Crystal	Space group	Functional	Result
Ni6ScCu	Pm-3, #200	ML-DFT-r2SCAN	formation energy with SOC -0.1 eV/atom
Y4OsI4	C2/c, #15	ML-r2SCAN+rVV10	m*_h,∥c 1.3 m0